melt-quenched amorphous 54.1TeO₂–29.2GeO₂–8.1Al₂O₃–8.6WO₃ (mol%) / ML-r²SCAN with HSE06's shift (remark: a learned potential made the glass; this method failed a lab check) / estimated Tauc gap: 3.9 eV
rhombohedral Ce₃P₂N₂ (space group R3̄m) / ML-r²SCAN, quasi-harmonic to first order / direction-averaged linear expansion coefficient αL(300 K) computed with the r2SCAN functional: 8 ppm/°C
triclinic KRu(PO₄)₂ (space group P1̄), single P ↔ K site swap, charge: 0 / ML-r²SCAN / energy cost of swapping two nearby atoms: 6.4 eV
monoclinic Ir₆MgB₅ (space group C2/m) / ML-r²SCAN / E_form: -0.3 eV per atom